Estimates for ideal, clean interfaces

Compound, Functional, Remark, Work of separation [J/m²]
cubic Pt(100)/tetragonal ZnCN2(100) interface, surrogate r2SCAN+rVV10, this method failed a lab check: work of separation, 0.91
R-3m TlErS2(0001) on R-3m RbTmS2(0001), surrogate r2SCAN+rVV10, -, 0.8
P63/mmc Ta3AlC2(0001) on Fm-3m Be2C(111), surrogate r2SCAN+rVV10, this method failed a lab check: work of separation, 4.55
tetragonal CuAlS2(110)/tetragonal HfO2(001) interface, surrogate r2SCAN+rVV10, -, 1.27
tetragonal HfGeO4(001)/tetragonal HfO2(001) interface, surrogate r2SCAN+rVV10, -, 3.71
Re(0001) in contact with PbWO4(101), surrogate r2SCAN+rVV10, this method failed a lab check: a work of adhesion's change between two substrates, 0.81
P43212 Cu2S(102) on P63/mmc MnTe(0001), surrogate r2SCAN+rVV10, -, 0.67
cubic HfO2(110)/orthorhombic Sc2S3(001) interface, surrogate r2SCAN+rVV10, -, 1.64
Fd-3m YNi2(100) on I4/mmm In(001), surrogate r2SCAN+rVV10, -, 2.48
orthorhombic TlF3(101)/cubic MnS(100) interface, surrogate r2SCAN+rVV10, -, 1.62
P21/m ZrSe3(001) on R-3m Sr3V2O8(01-12), surrogate r2SCAN+rVV10, -, 0.32
hexagonal YSi2(10-11)/hexagonal Nb5N6(10-12) interface, surrogate r2SCAN+rVV10, -, 1.78